Estimated by a model fitted to DFT

A W–Nb defect pair (WHf–NbHf) in monoclinic HfO₂ was studied in estimated DFT-HSE06, where its E_bind ((Nb_{Hf}–W_{Hf})³⁺ from Nb_{Hf}¹⁺ + W_{Hf}²⁺, energy released on pairing) equals -0.23 eV.